monolayer Bi₂Se₃/NbN(100) / ML-r²SCAN+rVV10 with HSE06 band edges (remark: this method failed a lab check) / n-type barrier height -0.86 eV
MgNiGe₃ (space group Cmmm) / ML-r²SCAN / estimated band gap E_g 0.00 eV
SrO₃ (space group P4̄2₁m) / ML-r²SCAN+rVV10 / E_f -1.60 eV per atom
Hf₃Zn₅MoO₁₄ (space group Fd3̄m) / ML-DD-RSH-CAM with spin-orbit coupling / estimated band gap E_g 4.37 eV
chalcopyrite MgGeP₂, point defect In_Ge / ML-HSE (remark: further charges may be stable) / donor level (+/0) above E_v 0.09 eV
K₂Cu₂VTe₄ (space group P2/m) / ML-r²SCAN / estimated band gap E_g 0.00 eV
Ag7Zn(Si2Cl7)4 (space group C2) / ML-HSE / E_f -0.99 eV per atom
Fr₁₄SbPt₇RhS₁₅ (space group P4̄) / ML-r²SCAN+rVV10 / average electron effective mass 6.2 m_e